# Estimates from a network trained on simulations for known or invented materials (not simulated directly)

According to ML-r²SCAN+rVV10, a-Si₀.₇₂B₀.₂₈O₀.₄₈N₀.₉₂ (remark: a learned potential made the glass) has a formation energy E_f of -1.5 eV/atom. At the ML-r²SCAN+rVV10 level, amorphous Ge23In14Te63 (remark: a learned potential made the glass) shows a formation energy E_f of -0.1 eV/atom. According to ML-r²SCAN+rVV10, a-Nb₂O₅-GeO₂-Al₂O₃ (molar ratio 62:34.7:3.3) (remark: a learned potential made the glass) has a formation energy E_f of -2.6 eV/atom. At the ML-r²SCAN level, Fe₅₇Al₂₀B₁₅Si₈ amorphous alloy (remark: a learned potential made the glass) shows a formation energy E_f of -0.1 eV/atom. According to ML-r²SCAN, amorphous Fe64B21Si15 (remark: a learned potential made the glass) has a formation energy E_f of -0.1 eV/atom. According to ML-r²SCAN+rVV10, a-Si₆₃Te₃₇ (remark: a learned potential made the glass) has a formation energy E_f of 0.1 eV/atom. At the ML-r²SCAN+rVV10 level, a-In₂O₃-SiO₂-ZnO-WO₃ (molar ratio 22:34.1:31.7:12.2) (remark: a learned potential made the glass) shows a formation energy E_f of -2.2 eV/atom. At the ML-r²SCAN+rVV10 level, amorphous Sb47Ga12Se41 (remark: a learned potential made the glass) shows a formation energy E_f of -0.2 eV/atom. At the ML-r²SCAN+rVV10 level, amorphous Y51Ta29Hf15Pb5 oxide (remark: a learned potential made the glass) shows a formation energy E_f of -3.5 eV/atom. At the ML-r²SCAN+rVV10 level, a-HfO₂-SiO₂-Al₂O₃ (molar ratio 85.7:12.2:2) (remark: a learned potential made the glass) shows a formation energy E_f of -3.6 eV/atom. At the ML-r²SCAN+rVV10 level, a-S₇₁Na₁₈In₁₁ (remark: a learned potential made the glass) shows a formation energy E_f of -0.4 eV/atom. According to ML-r²SCAN+rVV10, a-HfO₂-SiO₂-Sc₂O₃ (molar ratio 82.5:11.6:5.8) (remark: a learned potential made the glass) has a formation energy E_f of -3.7 eV/atom. According to ML-r²SCAN+rVV10, a-Te₄₆S₃₆Ti₁₈ (remark: a learned potential made the glass) has a formation energy E_f of -0.4 eV/atom. At the ML-r²SCAN+rVV10 level, a-Ga₂O₃-SnO₂-B₂O₃-HfO₂ (molar ratio 43.8:33.8:10:12.3) (remark: a learned potential made the glass) shows a formation energy E_f of -2.1 eV/atom. According to ML-r²SCAN+rVV10, a-Al₂O₃-B₂O₃-P₂O₅ (molar ratio 43:33:24) (remark: a learned potential made the glass) has a formation energy E_f of -2.8 eV/atom. According to ML-r²SCAN+rVV10, amorphous B61Ir39 oxide (remark: a learned potential made the glass) has a formation energy E_f of -2.0 eV/atom.